Estimates, from a fitted model

Columns: ML-estimated refractive index; ML-estimated thermal conductivity k [W/(cm K)]; ML-estimated highest zone-centre phonon frequency [cm⁻¹]; ML-estimated Young modulus [GPa]
PFO | 1.49 0.0365 1120 17
BaSH4O6 | 1.55 0.0108 2941 33
Li3Tb3Al4Ga2O15 | 1.85 0.0286 816 200
LiAlMo2O6·H2O (P1) | 2.15 0.0304 1770 170
Li2Ba2(SO4)3 | 1.60 0.0166 1211 60
Tl3SbTe3 | 4.15 0.00343 159 18
Hg3PISe4 | 2.91 0.00384 423 31
Ca5Si2P6 | 2.97 0.0276 486 90
Ba0.0166Pb0.5354Cd0.273Sr0.175F2 | 1.67 0.0071 390 64
CaSi2(GaS4)2 | 2.22 0.0122 570 53
SrAu2F8 | 1.52 0.0100 616 24
YTmTe3 | 3.34 0.0107 177 58
Ca3Yb4O9 | 1.90 0.0346 640 160
TaAg3O4 | 2.26 0.0133 745 48
Na9MgP5O18 | 1.51 0.0170 1157 78
Pb0.591Cd0.277Sr0.132H0.4F1.6 | 1.81 0.0081 1059 44
CsTiPO5 | 1.87 0.0201 1144 130
La4Tm2CuO10 | 2.11 0.0230 663 170
Ca3Ag2As4S14 | 2.48 0.0096 440 42
La2Zn2GeO7 | 1.95 0.0208 770 130
tin carbide | 3.20 1.61 644 230
PrScTiZn2O7 | 2.15 0.0197 727 180
BaYSi4Sb7 | 4.02 0.0258 374 68
K2Lu3ReF18 | 1.43 0.0123 696 42
Na2SeS4 | 2.11 0.0115 448 23
CsGaTiS0.8O3.2 | 1.86 0.0144 880 54
Tl3LuI3F9 | 1.81 0.0061 499 25
F4Se | 1.49 0.0128 756 18
chlorine monofluoride | 1.66 0.0177 644 13
Rb2Ca2Mo3O12 | 1.69 0.0162 954 41
Rb1.9Cs0.1CuCl4H4O2 | 1.62 0.0095 2175 22
La2Mn3V2O11 | 2.12 0.0225 833 110